Estimates, from a fitted model

Columns: ML-estimated formation energy [eV atom⁻¹]; ML-estimated highest phonon frequency [cm⁻¹]; ML-estimated shear modulus [GPa]; ML-estimated coefficient of thermal conductivity [W/(m K)]
Ta8Co11: -0.24 330 90 8.5
NbAl1.32Cu0.68: -0.43 440 90 24.6
VZn2HO5: -1.9 2100 34 2.22
NiB2W2 [Immm]: -0.42 690 200 31.5
I2O7: -0.14 910 24 5.6
Na6Co3RuSe8: -0.78 300 12 1.12
NiHI [P4/nmm]: -0.21 1400 13 4.43
Na0.1K0.9Sb: -0.44 200 7.8 0.70
Cs2Mn2As5: -0.46 280 15 2.04
W4O11: -2.2 980 110 19.6
Na3Ti3SnN3O4: -1.9 830 54 2.72
CsNi: 0.13 300 5.0 3.09
GeS0.4Se0.6: -0.32 290 21 1.39
Zn3Sb: -0.04 190 25 27.5
NiB4S7: -0.56 840 41 5.6
Er3BaC5: -0.43 1100 51 9.1
Nb3Al2: -0.33 450 100 25.8
ZrFe2Si [Fm-3m]: -0.51 310 120 17.6
TiNi2Si: -0.66 310 61 10.9
Pd3O4 [Immm]: -0.52 600 45 15.3
Ag3Li(MoO4)2: -1.5 900 16 0.89
SrAsTe2F: -1.5 300 16 0.92
K6MgSO7: -2.1 930 18 1.22
FeBrO: -1.3 610 19 6.9
Ru22O54: -1.0 750 90 10.3
Cr3Te: -0.05 270 49 6.1
Sr2ZrO4 [I4/mmm]: -3.5 640 70 2.93
caesium metaphosphate: -2.6 1200 12 1.53
Pr5I9N2 [P21/c]: -1.8 370 13 0.74
V2Si [P63/mmc]: -0.53 460 100 12.6
Cd(HSe)2: -0.28 2400 8 2.12
GdCu0.05Co0.95O2.968: -2.6 660 90 5.1